Rough figures, taken from calculations and perturbed at random.

For the Al₀.₂₅Ga₀.₇₅N/GaN(0001) heterostructure with an interfacial N atom replaced by Sb (0.71×10¹⁴ per cm²), the approximate r2SCAN interface segregation energy with respect to a bulk-like site in GaN is -0.06 eV.
Estimated interface segregation energy with respect to a bulk-like site in In₀.₂₅Ga₀.₇₅N for an interstitial copper atom at the interface of In₀.₂₅Ga₀.₇₅N grown on (0001)-oriented GaN (0.95×10¹⁴ per cm²) (approximate r2SCAN): -0.1 eV.
For Te in place of Ge or Si at the interface of Si0.5Ge0.5 on Si(001) (1.69×10¹⁴ per cm²) (remark: the alloy is an ordered stand-in), we find the approximate HSE06 interface segregation energy with respect to a bulk-like site in Si₀.₅Ge₀.₅ to be about 0.01 eV.
Note on Ga- or In-site Cd at the In₀.₂₅Ga₀.₇₅N-on-GaN(0001) interface (2.85×10¹⁴ per cm²) (remark: a nearly equal site gives another shift): interface segregation energy with respect to a bulk-like site in In₀.₂₅Ga₀.₇₅N with approximate HSE06 is 0.09 eV.
If you need the interfacial segregation energy (Ge bulk reference) for the Na interstitial at the interface between GaAs and the Ge(001) substrate (1.55×10¹⁴ per cm²), approximate r2SCAN gives about -0.02 eV.
The short answer is that the approximate r2SCAN interface segregation energy with respect to a bulk-like site in In₀.₅Ga₀.₅As for the In₀.₅Al₀.₅As/In₀.₅Ga₀.₅As(001) heterostructure with an interfacial As atom replaced by Sb (1.44×10¹⁴ per cm²) is 0.0 eV.
For the interfacial segregation energy (Si bulk reference) for the Ge/Si(110) heterojunction with In on an interfacial Ge or Si site (1.59×10¹⁴ per cm²), the approximate HSE06 value is -0.42 eV.
Our approximate r2SCAN estimate of the interface segregation energy with respect to a bulk-like site in In₀.₅Ga₀.₅As for the In₀.₅Al₀.₅As/In₀.₅Ga₀.₅As(001) heterostructure with an interfacial As atom replaced by Te (0.72×10¹⁴ per cm²) is about 0.09 eV.
Note that the approximate r2SCAN interfacial segregation energy (Si bulk reference) for the Ge/Si(111) heterojunction with Pb on an interfacial Ge or Si site (1.95×10¹⁴ per cm²) is -0.1 eV.
Estimated interface segregation energy with respect to a bulk-like site in In₀.₅Ga₀.₅P for the In₀.₅Al₀.₅P/In₀.₅Ga₀.₅P(001) heterostructure with an interfacial P atom replaced by N (1.55×10¹⁴ per cm²) (approximate HSE06): -0.68 eV.
For the AlN/GaN(0001) heterostructure with an interfacial N atom replaced by O (2.85×10¹⁴ per cm²), the interface segregation energy with respect to a bulk-like site in GaN expected from approximate HSE06 is 0.15 eV.
Based on approximate HSE06, the interfacial segregation energy (Ge bulk reference) for interstitial H at the Ge/Si(110) interface (1.59×10¹⁴ per cm²) is estimated at 0.05 eV.
Evaluating the interfacial segregation energy (Si bulk reference) for a substitutional Be impurity (Ge or Si site) at the Si₀.₅Ge₀.₅-on-Si(001) interface (0.84×10¹⁴ per cm²) (remark: the alloy is an ordered stand-in) with approximate r2SCAN gives -0.6 eV.
Next is a substitutional Se impurity (Ge or Si site) at the Si₀.₅Ge₀.₅-on-Si(001) interface (1.69×10¹⁴ per cm²) (remark: the alloy is an ordered stand-in), where approximate HSE06 puts the interfacial segregation energy (Si bulk reference) at about -0.05 eV.
In the approximate HSE06 description of Ga- or In-site Sn at the In₀.₂₅Ga₀.₇₅As-on-GaAs(001) interface (1.56×10¹⁴ per cm²), the interface segregation energy with respect to a bulk-like site in GaAs is -0.11 eV.
The approximate r2SCAN number for the interface segregation energy with respect to a bulk-like site in In₀.₅Ga₀.₅As of Mn substituting for Al, Ga or In at the In₀.₅Al₀.₅As/In₀.₅Ga₀.₅As(001) interface (1.44×10¹⁴ per cm²) is about 0.01 eV.
